Neural-network predictions for materials that may not exist (not calculations):

Task: estimate the ML-DFT (r2SCAN) result for Hf6Sc6B5SbAs9 in P1.
Answer: lightness in the CIE L*a*b* color space 71.7

Q: What does ML-DFT (r2SCAN) give for the calcium lanthanum nitride Ca₂LaN in P4/nmm, tetragonal?
A: The lightness in the CIE L*a*b* color space is 75.6.